Compound  Symmetry  Functional  Result
MnCo2NiN  P4/mmm  ML-r2SCAN, quasi-harmonic to first order  mean linear thermal expansion coefficient at 300 K from r2SCAN 10 ppm/K
RhPd4Pt3  Pmm2  ML-r2SCAN, quasi-harmonic to first order  mean linear thermal expansion coefficient at 300 K from r2SCAN 10 ppm/K
C10H10O2  P-1  ML-r2SCAN  mean linear CTE at 300 K 21 ppm/K
ZrFe6Al6  C2/m  ML-r2SCAN, quasi-harmonic to first order  mean linear thermal expansion coefficient at 300 K from r2SCAN 10 ppm/K
KLiCsFeF6  Pna21  ML-r2SCAN, quasi-harmonic to first order  mean linear thermal expansion coefficient at 300 K from r2SCAN 33 ppm/K
Ca2Zn6CoTeS9  P213  ML-r2SCAN+rVV10, quasi-harmonic to first order  mean linear thermal expansion coefficient at 300 K from r2SCAN 8 ppm/K
PdGe  Pnma  ML-r2SCAN  mean linear CTE at 300 K 13 ppm/K
Ba2RuPtP  P4/nmm  ML-r2SCAN  mean linear CTE at 300 K 13 ppm/K
LaPt5  P42/mnm  ML-r2SCAN, quasi-harmonic to first order  mean linear thermal expansion coefficient at 300 K from r2SCAN 9 ppm/K
Au4Zn  Pnma  ML-r2SCAN, quasi-harmonic to first order  mean linear thermal expansion coefficient at 300 K from r2SCAN 19 ppm/K
K2Al2O(OLi)6  F-43m  ML-r2SCAN, quasi-harmonic to first order  mean linear thermal expansion coefficient at 300 K from r2SCAN 18 ppm/K
Ag6Mg2Si  Imm2  ML-r2SCAN, quasi-harmonic to first order  mean linear thermal expansion coefficient at 300 K from r2SCAN 21 ppm/K
Sr3YTi5BO15  Pma2  ML-r2SCAN, quasi-harmonic to first order  mean linear thermal expansion coefficient at 300 K from r2SCAN 9 ppm/K
Sr2Si2As3P  C2  ML-r2SCAN  mean linear CTE at 300 K 12 ppm/K
Y5Si2Ni2Ag5Ru  R3m  ML-r2SCAN, quasi-harmonic to first order  mean linear thermal expansion coefficient at 300 K from r2SCAN 13 ppm/K
Zn3CdIn16Sb16Te4  Pmmm  ML-r2SCAN+rVV10, quasi-harmonic to first order  mean linear thermal expansion coefficient at 300 K from r2SCAN 6 ppm/K
PdPt3Ag2  P-1  ML-r2SCAN  mean linear CTE at 300 K 12 ppm/K
Ca2La2H3SeN3  C2/m  ML-r2SCAN, quasi-harmonic to first order  mean linear thermal expansion coefficient at 300 K from r2SCAN 15 ppm/K
Zr3NbSiO10  I4/mmm  ML-r2SCAN  mean linear CTE at 300 K 5 ppm/K
CoB2  P6/mmm  ML-r2SCAN  mean linear CTE at 300 K 8 ppm/K
PaFeAl2  Cmcm  ML-r2SCAN, quasi-harmonic to first order  mean linear thermal expansion coefficient at 300 K from r2SCAN 9 ppm/K
LaYMg3Zn3Ir  P-42m  ML-r2SCAN, quasi-harmonic to first order  mean linear thermal expansion coefficient at 300 K from r2SCAN 14 ppm/K
TbTh3  Pm-3m  ML-r2SCAN, quasi-harmonic to first order  mean linear thermal expansion coefficient at 300 K from r2SCAN 10 ppm/K
TaMnC  P3m1  ML-r2SCAN, quasi-harmonic to first order  mean linear thermal expansion coefficient at 300 K from r2SCAN 6 ppm/K